Crystal, Space group, Functional, C11 [GPa]
BaRh₂Nb₂O₆, No. 123, ML-r²SCAN+U, 381
Ca9F10NO12Pa, P-1, ML-r²SCAN+rVV10, 132
PdInGa₂, No. 63, ML-DFT (r2SCAN), 131
Mg₃Ti₂O₇, No. 36, ML-DFT (r2SCAN), 309
Hf₈Ni₃Ge₄Pd₉, No. 123, ML-DFT (r2SCAN), 240
Sr2CaMgF8, R-3m, ML-DFT (r2SCAN), 135
NbIn₄Ir₅, No. 123, ML-DFT (r2SCAN), 317
BaRh₄, No. 2, ML-DFT (r2SCAN), 181